## HgZrO3 (space group I4/mcm)
ML-hybrid DFT (HSE06) results
estimated band gap: 2.34 eV

## MgZrB2O6 (space group P1)
ML-hybrid DFT (HSE06) results
estimated band gap: 6.20 eV